Surrogate-model predictions

ML-r²SCAN+rVV10 predicts that Fm-3m CoSi2(110) deposited on I-42d ZnGeP2(110) (remark: this method failed a lab check: work of separation) has a separation work of 2.23 J m-2.